Surrogate-model predictions for possibly hypothetical materials (not first-principles results).

Calculations on amorphous Hf<sub>0.73</sub>Te<sub>0.12</sub>Mg<sub>0.08</sub>Al<sub>0.07</sub>O<sub>1.885</sub> with ML-r2SCAN with HSE06's shift (remark: a learned potential made the glass; this method failed a lab check) yield an estimated optical band gap (Tauc) of 4.54 eV.
Calculations on amorphous Hf47Nb28Ta25 oxide with ML-r2SCAN with HSE06's shift (remark: a learned potential made the glass; this method failed a lab check) yield an estimated optical band gap (Tauc) of 4.41 eV.
With ML-r2SCAN with HSE06's shift, we obtain for amorphous Hf<sub>0.91</sub>Ta<sub>0.05</sub>Zr<sub>0.04</sub>O<sub>2.025</sub> (remark: a learned potential made the glass; this method failed a lab check) an estimated optical band gap (Tauc) of 5.22 eV.
With ML-r2SCAN with HSE06's shift, we obtain for amorphous Si30Te31S39 (remark: a learned potential made the glass; this method failed a lab check) an estimated optical band gap (Tauc) of 1.55 eV.
Calculations on amorphous Si52Zr26Sr22 oxynitride with 11% N with ML-r2SCAN with HSE06's shift (remark: a learned potential made the glass; this method failed a lab check) yield an estimated optical band gap (Tauc) of 4.76 eV.
With ML-r2SCAN with HSE06's shift, we obtain for amorphous Si47Y39B14 oxide (remark: a learned potential made the glass; this method failed a lab check) an estimated optical band gap (Tauc) of 6.44 eV.
With ML-r2SCAN with HSE06's shift, we obtain for amorphous La<sub>0.42</sub>B<sub>0.36</sub>Ta<sub>0.22</sub>O<sub>1.72</sub> (remark: a learned potential made the glass; this method failed a lab check) an estimated optical band gap (Tauc) of 5.35 eV.
With ML-r2SCAN with HSE06's shift, we obtain for amorphous Al<sub>0.54</sub>Pb<sub>0.46</sub>O<sub>1.27</sub> (remark: a learned potential made the glass; this method failed a lab check) an estimated optical band gap (Tauc) of 3.36 eV.
Calculations on amorphous S<sub>83</sub>Sb<sub>6</sub>Te<sub>11</sub> with ML-r2SCAN with HSE06's shift (remark: a learned potential made the glass; this method failed a lab check) yield an estimated optical band gap (Tauc) of 1.56 eV.
Calculations on amorphous Ge<sub>35</sub>Sb<sub>21</sub>Se<sub>24</sub>Te<sub>20</sub> with ML-r2SCAN with HSE06's shift (remark: a learned potential made the glass; this method failed a lab check) yield an estimated optical band gap (Tauc) of 0.50 eV.
Calculations on amorphous Si<sub>0.85</sub>Y<sub>0.09</sub>Sr<sub>0.06</sub>O<sub>1.895</sub> with ML-r2SCAN with HSE06's shift (remark: a learned potential made the glass; this method failed a lab check) yield an estimated optical band gap (Tauc) of 6.78 eV.
Calculations on amorphous Sb<sub>4</sub>Se<sub>30</sub>Si<sub>26</sub>Te<sub>40</sub> with ML-r2SCAN with HSE06's shift (remark: a learned potential made the glass; this method failed a lab check) yield an estimated optical band gap (Tauc) of 1.35 eV.
Calculations on amorphous Ge<sub>11</sub>Sb<sub>28</sub>Se<sub>15</sub>Te<sub>46</sub> with ML-r2SCAN with HSE06's shift (remark: a learned potential made the glass; this method failed a lab check) yield an estimated optical band gap (Tauc) of 0.74 eV.
With ML-r2SCAN with HSE06's shift, we obtain for amorphous Hf<sub>0.39</sub>Ti<sub>0.32</sub>Al<sub>0.29</sub>O<sub>1.855</sub> (remark: a learned potential made the glass; this method failed a lab check) an estimated optical band gap (Tauc) of 4.29 eV.
Calculations on amorphous Si82B18 oxynitride with 52% N with ML-r2SCAN with HSE06's shift (remark: a learned potential made the glass; this method failed a lab check) yield an estimated optical band gap (Tauc) of 5.01 eV.
With ML-r2SCAN with HSE06's shift, we obtain for amorphous Bi<sub>0.71</sub>Zr<sub>0.29</sub>O<sub>1.645</sub> (remark: a learned potential made the glass; this method failed a lab check) an estimated optical band gap (Tauc) of 3.27 eV.
With ML-r2SCAN with HSE06's shift, we obtain for amorphous As<sub>19</sub>S<sub>56</sub>Sb<sub>25</sub> (remark: a learned potential made the glass; this method failed a lab check) an estimated optical band gap (Tauc) of 1.78 eV.
Calculations on amorphous Ga23In12Te65 with ML-r2SCAN with HSE06's shift (remark: a learned potential made the glass; this method failed a lab check) yield an estimated optical band gap (Tauc) of 0.86 eV.
Calculations on amorphous Si<sub>0.5</sub>La<sub>0.33</sub>Zr<sub>0.17</sub>O<sub>1.835</sub> with ML-r2SCAN with HSE06's shift (remark: a learned potential made the glass; this method failed a lab check) yield an estimated optical band gap (Tauc) of 5.89 eV.
With ML-r2SCAN with HSE06's shift, we obtain for amorphous As<sub>38</sub>Ge<sub>40</sub>Se<sub>22</sub> (remark: a learned potential made the glass; this method failed a lab check) an estimated optical band gap (Tauc) of 0.60 eV.
Calculations on amorphous Ge<sub>32</sub>S<sub>24</sub>Se<sub>36</sub>Te<sub>8</sub> with ML-r2SCAN with HSE06's shift (remark: a learned potential made the glass; this method failed a lab check) yield an estimated optical band gap (Tauc) of 1.50 eV.
Calculations on amorphous Ge61Hf27Fe12 oxide with ML-r2SCAN with HSE06's shift (remark: a learned potential made the glass; this method failed a lab check) yield an estimated optical band gap (Tauc) of 4.70 eV.
With ML-r2SCAN with HSE06's shift, we obtain for amorphous Ta<sub>0.85</sub>Si<sub>0.11</sub>Zn<sub>0.04</sub>O<sub>2.385</sub> (remark: a learned potential made the glass; this method failed a lab check) an estimated optical band gap (Tauc) of 4.74 eV.
With ML-r2SCAN with HSE06's shift, we obtain for amorphous Al<sub>0.57</sub>Y<sub>0.43</sub>O<sub>1.5</sub> (remark: a learned potential made the glass; this method failed a lab check) an estimated optical band gap (Tauc) of 5.70 eV.
Calculations on amorphous Zr<sub>0.95</sub>La<sub>0.05</sub>O<sub>1.975</sub> with ML-r2SCAN with HSE06's shift (remark: a learned potential made the glass; this method failed a lab check) yield an estimated optical band gap (Tauc) of 5.08 eV.
Calculations on amorphous Si81Al7B6La6 oxide with ML-r2SCAN with HSE06's shift (remark: a learned potential made the glass; this method failed a lab check) yield an estimated optical band gap (Tauc) of 6.85 eV.
With ML-r2SCAN with HSE06's shift, we obtain for amorphous Ga<sub>22</sub>Sb<sub>29</sub>Se<sub>11</sub>Te<sub>38</sub> (remark: a learned potential made the glass; this method failed a lab check) an estimated optical band gap (Tauc) of 0.73 eV.
Calculations on amorphous Nb<sub>0.77</sub>La<sub>0.23</sub>O<sub>2.27</sub> with ML-r2SCAN with HSE06's shift (remark: a learned potential made the glass; this method failed a lab check) yield an estimated optical band gap (Tauc) of 4.33 eV.
With ML-r2SCAN with HSE06's shift, we obtain for amorphous Al<sub>8</sub>S<sub>84</sub>Ta<sub>8</sub> (remark: a learned potential made the glass; this method failed a lab check) an estimated optical band gap (Tauc) of 1.94 eV.
Calculations on amorphous Si68Fe24Sr8 oxide with ML-r2SCAN with HSE06's shift (remark: a learned potential made the glass; this method failed a lab check) yield an estimated optical band gap (Tauc) of 4.79 eV.
With ML-r2SCAN with HSE06's shift, we obtain for amorphous Si<sub>0.67</sub>La<sub>0.33</sub>O<sub>x</sub>N<sub>y</sub> (N/(N+O) = 0.6) (remark: a learned potential made the glass; this method failed a lab check) an estimated optical band gap (Tauc) of 4.15 eV.
Calculations on amorphous Hf<sub>0.43</sub>Te<sub>0.35</sub>La<sub>0.22</sub>O<sub>1.89</sub> with ML-r2SCAN with HSE06's shift (remark: a learned potential made the glass; this method failed a lab check) yield an estimated optical band gap (Tauc) of 3.98 eV.